| formula | space group | system | theory | remark | result |
|---|---|---|---|---|---|
| distrontium silicide | Pnma | point defect Er_{Sr}, in the growth that favours it most | ML-r2SCAN with HSE06 band edges | further charges may be stable | E_form (EF at midgap) 0.05 eV |
| PbIrBa | C2/m | - | ML-r2SCAN+rVV10 | - | modulus of rigidity 20.1 GPa |